Rough figures, taken from calculations and perturbed at random

Formula & Space group & System & Functional & Remark & Result \\
\hline
wurtzite AlN & P63mc & C_N-C_N complex & approximate HSE06 & - & Fermi-level-dependent binding energy at mid-gap -0.29 eV \\
diamond cubic Si & - & S on Si's site next to interstitial O & approximate HSE06 & - & binding energy of the 0 complex 0.97 eV \\
CoSi2 & Fm-3m & germanium migration by the vacancy mechanism, fluorite-type, on Co's site, paired with a vacancy of Co & approximate r2SCAN & In r2SCAN the search met a form with two or more host atoms on other elements' sites, 1.7 eV under the path's top & migration barrier (in all three dimensions) 2.59 eV \\
hexagonal La2O3 & - & Ca_La with a neighbouring V_La in charge state -4 & approximate r2SCAN & The guest and the vacancy have formal charges of one sign, so they may repel, and be kept together only by the definition & hopping barrier for long-range diffusion (within the (0 0 1) plane) 1.14 eV \\
α-Al2O3 & R-3c & Hf on the Al site paired with Mg replacing an Al atom & approximate HSE06 & - & energy lowering upon pairing, Hf_Al(+1) + Mg_Al(-1) → Hf_Al–Mg_Al(0) 0.79 eV \\
zinc-blende ZnS & F-43m & Na atom occupying a Zn site paired with a vacant Zn site & approximate HSE06 & Na_Zn–v_Zn can rearrange into a lower defect & fixed-charge binding energy for Na_Zn(-1) + v_Zn(0) → Na_Zn–v_Zn(-1) 1.25 eV \\
monoclinic HfO2 & P21/c & substitutional Ti on the Hf sublattice beside a S atom occupying an O site & approximate HSE06 & - & fixed-charge binding energy for S_O(+4) + Ti_Hf(0) → S_O–Ti_Hf(+4) 1.39 eV \\
Ga2O3 & - & Mn on interstitial sites with charge +3, β-phase, unpaired electrons: 4 & approximate r2SCAN & - & diffusion barrier (along [0 1 0]) 0.3 eV \\